- AlCuRh$_{2}$ (Fm$\bar{3}$m, #225): ML-r2SCAN meta-GGA elastic anisotropy index Aᵁ 1.0
- TiIr6Ge4 (P-6m2): ML-r2SCAN meta-GGA interband ε$_{2}$ at 0.75 eV 33